# A fitted model's guesses for real and hypothetical materials (not calculations)

LaSc5N6 in C2/m by ML-r2SCAN (remark: without LO-TO splitting) -> highest optical phonon frequency at Γ 641 cm^-1
Rb2KGaF6 in P-1, #2 by ML-r2SCAN (remark: without LO-TO splitting) -> highest optical phonon frequency at Γ 529 cm^-1
TaAsO4 in R-3m by ML-HSE06 (remark: without LO-TO splitting) -> highest optical phonon frequency at Γ 928 cm^-1
Sc2TaRh9 in P4/mmm by ML-r2SCAN (remark: without LO-TO splitting) -> highest optical phonon frequency at Γ 262 cm^-1
GeSr in Fd-3, #203 by ML-r2SCAN+rVV10 (remark: without LO-TO splitting) -> highest optical phonon frequency at Γ 194 cm^-1
Ca2MnO4 in I4/mmm, #139 by ML-r2SCAN+U (remark: without LO-TO splitting) -> highest optical phonon frequency at Γ 675 cm^-1
Cd4PS2Cl in I-4, #82 by ML-r2SCAN+rVV10 (remark: without LO-TO splitting) -> highest optical phonon frequency at Γ 346 cm^-1
Y7Rh2S2 in Imm2, #44 by ML-r2SCAN (remark: without LO-TO splitting) -> highest optical phonon frequency at Γ 265 cm^-1
Ge6TeSe9S2 in Cm, #8 by ML-r2SCAN+rVV10 (remark: without LO-TO splitting) -> highest optical phonon frequency at Γ 385 cm^-1
Ta6In7 in R-3m by ML-r2SCAN (remark: without LO-TO splitting) -> highest optical phonon frequency at Γ 234 cm^-1
CaAgMgF6 in P4_2nm, #102 by ML-r2SCAN (remark: without LO-TO splitting) -> highest optical phonon frequency at Γ 510 cm^-1
CrNbVO6 in P-42_1m, #113 by ML-r2SCAN (remark: without LO-TO splitting) -> highest optical phonon frequency at Γ 819 cm^-1
Mg3Ti2Fe8O19 in P-1, #2 by ML-r2SCAN+U (remark: without LO-TO splitting) -> highest optical phonon frequency at Γ 724 cm^-1
KRhCd3 in C2 by ML-r2SCAN (remark: without LO-TO splitting) -> highest optical phonon frequency at Γ 213 cm^-1
Li7Pa2In7S19 in P31m, #157 by ML-r2SCAN+rVV10 (remark: without LO-TO splitting) -> highest optical phonon frequency at Γ 415 cm^-1
SrZn2P2 in P-3m1, #164 by ML-r2SCAN (remark: without LO-TO splitting) -> highest optical phonon frequency at Γ 284 cm^-1